Estimated by a model fitted to DFT

When Mo₃Al₂C(110) grown on Ca₃BiN(110) is calculated with ML-estimated r2SCAN+rVV10 (remark: this method failed a lab check: work of separation), the work of separation per unit area is 2 J m⁻².

We ran ML-estimated r2SCAN+rVV10 on Rh(111) in contact with TiO₂(110) (brookite type) (remark: this method failed a lab check: a work of adhesion's change between two substrates) and found that its interface separation energy is 1.23 J m⁻².

We ran ML-estimated r2SCAN+rVV10 on Al(111) grown on YGe(001) and found that its work of separation per unit area is 1.62 J m⁻².

We ran ML-estimated r2SCAN+rVV10 on P63/mmc AuSn(0001) on R-3m Sb2Te3(0001) (remark: this method failed a lab check: work of separation) and found that its work of separation per unit area is 0.95 J m⁻².

When Pm-3m ZrRh3(110) on P63/mmc CuScO2(10-10) is calculated with ML-estimated r2SCAN+rVV10 (remark: this method failed a lab check: work of separation), the work of separation per unit area is 1.59 J m⁻².

When Cu(001) in contact with M′-fergusonite-structured YTaO₄(1̄11) is calculated with ML-estimated r2SCAN+rVV10 (remark: this method failed a lab check: a work of adhesion's change between two substrates), the interface separation energy is 0.88 J m⁻².

We ran ML-estimated r2SCAN+rVV10 on Ba₂ZnN₂(110) grown on AlInAs₂(100) [zincblende (110)] and found that its work of separation per unit area is 1.29 J m⁻².

When PdGe(101) grown on NiFe₂O₄(100) [spinel (110)] is calculated with ML-estimated r2SCAN+rVV10 (remark: this method failed a lab check: work of separation), the work of separation per unit area is 1.61 J m⁻².

When P63/mmc NiAs(10-10) on I4/mmm TiGa3(112) is calculated with ML-estimated r2SCAN+rVV10, the work of separation per unit area is 1.88 J m⁻².

When TiSi(001) grown on TiTc(111) is calculated with ML-estimated r2SCAN+rVV10, the work of separation per unit area is 4.32 J m⁻².

We ran ML-estimated r2SCAN+rVV10 on V₂B₃(010) grown on Ta(100) and found that its work of separation per unit area is 5.05 J m⁻².

When R-3m PtCoO2(0001) on I4/mmm SrO2(001) is calculated with ML-estimated r2SCAN+rVV10 (remark: this method failed a lab check: work of separation), the work of separation per unit area is 2.95 J m⁻².

When NiMnSb(110) grown on KMgF₃(100) is calculated with ML-estimated r2SCAN+rVV10 (remark: this method failed a lab check: work of separation), the work of separation per unit area is 0.55 J m⁻².

When VRh₃(111) grown on Ti(0001) is calculated with ML-estimated r2SCAN+rVV10, the work of separation per unit area is 5.41 J m⁻².

We ran ML-estimated r2SCAN+rVV10 on MoB(001) grown on CdZnTe₂(001) [zincblende (100)] (remark: this method failed a lab check: work of separation) and found that its work of separation per unit area is 1.17 J m⁻².

When HfRu(100) grown on Li(111) is calculated with ML-estimated r2SCAN+rVV10, the work of separation per unit area is 2.71 J m⁻².

When DyH₂(111) grown on LiGa(100) is calculated with ML-estimated r2SCAN+rVV10, the work of separation per unit area is 1.4 J m⁻².

We ran ML-estimated r2SCAN+rVV10 on BaSiF₆(112̄0) grown on NaF(100) and found that its work of separation per unit area is 0.4 J m⁻².

We ran ML-estimated r2SCAN+rVV10 on Ti₃Se₄(101̄0) grown on Lu₂Ti₂O₇(110) (remark: this method failed a lab check: work of separation) and found that its work of separation per unit area is 1.6 J m⁻².

When In(101) grown on Pd₃Te₂(010) is calculated with ML-estimated r2SCAN+rVV10, the work of separation per unit area is 1.75 J m⁻².

When P4132 Ta3Al2C(100) on Fm-3m Tl2PtCl6(100) is calculated with ML-estimated r2SCAN+rVV10 (remark: this method failed a lab check: work of separation), the work of separation per unit area is 1.14 J m⁻².

When GdAlO₃(100) grown on InTaO₄(010) is calculated with ML-estimated r2SCAN+rVV10, the work of separation per unit area is 1.82 J m⁻².

We ran ML-estimated r2SCAN+rVV10 on K(110) in contact with valentinite-structured Sb₂O₃(100) (remark: this method failed a lab check: a work of adhesion's change between two substrates) and found that its interface separation energy is 0.51 J m⁻².

We ran ML-estimated r2SCAN+rVV10 on Hf₅Si₃(0001) grown on Nb₂AlC(0001) and found that its work of separation per unit area is 4.66 J m⁻².

We ran ML-estimated r2SCAN+rVV10 on Li(110) in contact with antifluorite-structured Na₂O(110) (remark: this method failed a lab check: a work of adhesion's change between two substrates) and found that its interface separation energy is 1.04 J m⁻².

When Im-3m Ta(100) on P-6m2 GaSe(0001) is calculated with ML-estimated r2SCAN+rVV10 (remark: this method failed a lab check: work of separation), the work of separation per unit area is 2.25 J m⁻².

When YIr₂(111) grown on CdTe(111)B is calculated with ML-estimated r2SCAN+rVV10 (remark: this method failed a lab check: work of separation), the work of separation per unit area is 2.18 J m⁻².

When β-Co(110) grown on Mo₂C(101) is calculated with ML-estimated r2SCAN+rVV10, the work of separation per unit area is 4.76 J m⁻².

We ran ML-estimated r2SCAN+rVV10 on Pm-3m Ca3SnO(110) on Pnnm FeP2(010) and found that its work of separation per unit area is 1.42 J m⁻².

We ran ML-estimated r2SCAN+rVV10 on Pnma Ru2Si(001) on Fm-3m TaN(100) and found that its work of separation per unit area is 3.42 J m⁻².

We ran ML-estimated r2SCAN+rVV10 on In(101) in contact with rutile-structured ZnF₂(110) (remark: this method failed a lab check: a work of adhesion's change between two substrates) and found that its interface separation energy is 0.52 J m⁻².

When Sc₂C(0001) grown on TlBiS₂(101̄4) is calculated with ML-estimated r2SCAN+rVV10 (remark: this method failed a lab check: work of separation), the work of separation per unit area is 3 J m⁻².